Surrogate-model predictions

disilicon dinitride oxide (Cmc2₁), interstitial germanium diffusion, orthorhombic, singly positive
functional: ML-predicted r2SCAN
migration barrier: 0.72 eV

low quartz (silicon dioxide), iron at the silicon position complexed with carbon at the silicon position (Fe(Si)–C(Si))
functional: estimated HSE06
remark: shallow levels aren't counted
transition level above valence band (+2/+1): 0.07 eV

alpha-Al2O3 (R-3c), Si on Al's site next to Si on Al's site
functional: ML-HSE06
binding energy (positive if they attract) (Si_Al(+1) + Si_Al(+1) → Si_Al–Si_Al(+2)): -0.4 eV

SiGe (F-43m), Al migration by the interstitial mechanism, ordered zinc-blende, charge -1
functional: ML-r2SCAN
migration barrier: 1.09 eV

rhombohedral LAO, vacant aluminum site complexed with beryllium at the aluminum position (Va(Al)–Be(Al))
functional: ML-HSE06
remark: shallow levels aren't counted
transition level below conduction band (0/-1): 4.21 eV

zinc blende gallium(III) arsenide (F-43m), interstitial vanadium atom complexed with silicon at the gallium position
functional: ML-predicted HSE06
remark: shallow levels aren't counted
transition level above valence band (+2/+1): 0.76 eV

zircon-type hafnium orthosilicate, interstitial carbon atom complexed with boron at the silicon position (Cᵢ–B(Si))
functional: ML-HSE06
binding energy (positive if they attract) (between neutral defects): 4.35 eV

zinc blende indium(III) phosphide (F-43m), oxygen at the phosphorus position complexed with arsenic at the indium position (O(P)–As(In))
functional: surrogate HSE06
remark: shallow levels aren't counted
transition level above valence band (+1/0): 1.19 eV

wurtzite ZnO (P63mc), Be on Zn's site next to interstitial C
functional: ML-predicted HSE06
remark: shallow levels aren't counted
transition level above valence band (+1/0): 2.02 eV

stannous oxide (P4/nmm), interstitial molybdenum diffusion, tetragonal, singly positive
functional: ML-r2SCAN
migration barrier: 0.95 eV

HZO (Pc), oxygen self-interstitial complexed with an interstitial potassium atom (Oᵢ–Kᵢ), ordered alloy phase
functional: estimated HSE06
binding energy (positive if they attract) (K_i(+1) + O_i(+1) → K_i–O_i(+2)): 0.05 eV

CuAu-I ordered InGaAs₂ (P-4m2), vacant arsenic site complexed with titanium at the gallium position (Va(As)–Ti(Ga)), ordered alloy phase
functional: ML-estimated HSE06
remark: shallow levels aren't counted
transition level above valence band (+2/0): 0.44 eV

InGaZnO4 (P2/m), Al on In's site next to Hf on Ga's site, an ordered alloy
functional: ML-HSE06
binding energy (positive if they attract) (Al_In(0) + Hf_Ga(+1) → Al_In–Hf_Ga(+1)): 0.14 eV

wurtzite GaN (P63mc), K on Ga's site next to interstitial N
functional: estimated HSE06
binding energy (positive if they attract) (Fermi level at the conduction band's bottom): -0.06 eV

tantalum metal (Im-3m), migration of the Mg(Ta)–Va(Ta) pair, bcc
functional: estimated r2SCAN
migration barrier: 0.83 eV

monoclinic zirconium dioxide (P2₁/c), interstitial cobalt atom complexed with tin at the zirconium position (Coᵢ–Sn(Zr))
functional: surrogate HSE06
binding energy (positive if they attract) (Sn_Zr(0) + Co_i(+3) → Sn_Zr–Co_i(+3)): 0.31 eV

hafnia (Pca2₁), tungsten at the hafnium position complexed with tungsten at the hafnium position (W(Hf)–W(Hf))
functional: ML-predicted HSE06
binding energy (positive if they attract) (between neutral defects): 0.23 eV

Cu2O (Pn-3m), C on O's site next to a vacancy of Cu
functional: ML-predicted HSE06
remark: shallow levels aren't counted
transition level above valence band (0/-1): 1.02 eV

BAs (F-43m), Ca migration by the interstitial mechanism, zinc-blende, charge +2
functional: estimated r2SCAN
migration barrier: 2.02 eV

wurtzite aluminum nitride, tin at the aluminum position complexed with gallium at the aluminum position (Sn(Al)–Ga(Al))
functional: surrogate HSE06
remark: shallow levels aren't counted
transition level above valence band (+1/-1): 4.49 eV

aluminum arsenide (F-43m), interstitial silicon diffusion, zinc-blende, doubly positive
functional: ML-estimated r2SCAN
migration barrier: 1.23 eV

silicon (Fd-3m), migration of the Cu(Si)–Va(Si) pair, diamond-cubic, net charge 0
functional: ML-r2SCAN
migration barrier: 1.02 eV

cubic cerium dioxide, interstitial chlorine atom complexed with boron at the cerium position (Clᵢ–B(Ce))
functional: ML-estimated HSE06
binding energy (positive if they attract) (B_Ce(0) + Cl_i(+1) → B_Ce–Cl_i(+1)): 1.77 eV

molybdenite (molybdenum disulphide) (P6₃/mmc), hafnium at the molybdenum position complexed with gallium at the molybdenum position (Hf(Mo)–Ga(Mo))
functional: estimated HSE06
remark: shallow levels aren't counted
transition level above valence band (0/-1): 0.13 eV

magnesia (Fm-3m), interstitial hydrogen atom complexed with zirconium at the magnesium position (Hᵢ–Zr(Mg))
functional: surrogate HSE06
binding energy (positive if they attract) (Zr_Mg(+2) + H_i(+1) → Zr_Mg–H_i(+3)): -0.82 eV

2H-tungsten disulphide, lanthanum at the tungsten position complexed with gallium at the tungsten position (La(W)–Ga(W))
functional: estimated HSE06
binding energy (positive if they attract) (between neutral defects): 1.37 eV

cubic Y2O3 (Ia-3), Mg on Y's site next to Sb on Y's site
functional: ML-estimated HSE06
binding energy (positive if they attract) (Fermi level at mid-gap): 0.8 eV

monoclinic gallium(III) oxide, interstitial sodium atom complexed with molybdenum at the gallium position (Naᵢ–Mo(Ga))
functional: ML-HSE06
binding energy (positive if they attract) (Mo_Ga(+2) + Na_i(+1) → Mo_Ga–Na_i(+3)): -0.7 eV

titanium (P6₃/mmc), migration of the Na(Ti)–Va(Ti) pair, hcp
functional: ML-r2SCAN
migration barrier: 0.85 eV

silicon nitride (P6₃/m), migration of the C(N)–Va(N) pair, β-phase, doubly positive
functional: ML-predicted r2SCAN
migration barrier: 3.93 eV

rutile TiO2 (P42/mnm), Si on Ti's site next to interstitial Co
functional: surrogate HSE06
remark: shallow levels aren't counted
transition level above valence band (+4/+3): 0.27 eV

zinc sulphide (F-43m), migration of the Sn(Zn)–Va(Zn) pair, zinc-blende, doubly negative
functional: ML-estimated r2SCAN
migration barrier: 1.56 eV